Surrogate-model predictions

Crystal  Functional  Remark  Result
orthorhombic Bi₂SiO₅(100) on a cubic Li₂Te(111) substrate  ML-r2SCAN+rVV10  -  ideal work of separation (W_sep) 0.88 J/m²
cubic YZn(100) on an orthorhombic SrRuO₃(010) substrate  ML-r2SCAN+rVV10  -  ideal work of separation (W_sep) 5.35 J/m²
Pb(001) in contact with GeO₂(100) (rutile type)  ML-r2SCAN+rVV10  this method failed a lab check: a work of adhesion's change between two substrates  separation work 0.47 J/m²
trigonal MgAl₂C₂(0001) on a cubic KZnF₃(100) substrate  ML-r2SCAN+rVV10  -  ideal work of separation (W_sep) 1.41 J/m²